Estimates for ideal, clean interfaces

Compound & Theory & Remark & Work of interfacial separation [J/m2] \\
\hline
R32 Ni3Se2 (11-20) on top of Fm-3m PbS (100) & surrogate r2SCAN+rVV10 & this method failed a lab check: work of separation & 1.77 \\
I4/mmm VNi3 (112) on top of I41md NbAs (001) & surrogate r2SCAN+rVV10 & - & 4.69 \\
P4/mmm MnPd(001) on C2/m As2Te3(100) & surrogate r2SCAN+rVV10 & this method failed a lab check: work of separation & 2.57 \\
P63/mmc Os (0001) on top of P42/mnm SnO2 (110) & surrogate r2SCAN+rVV10 & this method failed a lab check: work of separation & 1.98 \\
P-3m1 Ta2C (01-11) on top of R32 Ni3S2 (10-11) & surrogate r2SCAN+rVV10 & - & 2.73 \\
Fm-3m ZrC (100) on top of Fm-3m SrTe (100) & surrogate r2SCAN+rVV10 & this method failed a lab check: work of separation & 0.57 \\
I4/mcm Ta2B(001) on Pm-3m SrMg(100) & surrogate r2SCAN+rVV10 & - & 2.58 \\
Pbam Ca2SnO4 (010) on top of P42/mnm ZnSb2O6 (101) & surrogate r2SCAN+rVV10 & - & 1.26 \\
Fd-3m LaMg2 (110) on top of R-3m RbSmO2 (0001) & surrogate r2SCAN+rVV10 & this method failed a lab check: work of separation & 0.26 \\
P-31m Ta2N (11-2-1) on top of Fm-3m Rh (111) & surrogate r2SCAN+rVV10 & - & 5.13 \\
P6/mmm TaB2 (10-11) on top of F-43m BN (110) & surrogate r2SCAN+rVV10 & this method failed a lab check: work of separation & 1.16 \\
I4/mcm Pt3Ge (112) on top of Pm-3m KMgF3 (110) & surrogate r2SCAN+rVV10 & this method failed a lab check: work of separation & 0.54 \\